Machine-learning estimates for real and hypothetical materials (not first-principles results)

compound, symmetry, method, mh* [m₀]
InAs3S6, P2_1/m, ML-r²SCAN+rVV10, 1.15
RhZnON, Pca2_1, ML-r2SCAN, 1.43
NiSr2F6, P4_2/mnm, ML-r²SCAN+U, 27.9
Hg3Mn2Cl10, Pa-3, ML-r²SCAN+rVV10, 10.5
EuGdCuO4, I4mm, ML-r²SCAN+U, 0.95
Se10H10FNO3S, P-1, ML-r²SCAN+rVV10, 3.9
TiMoSe4, P1, ML-r2SCAN, 1.13
YTl2KBr6, R3, ML-r²SCAN+rVV10, 3.01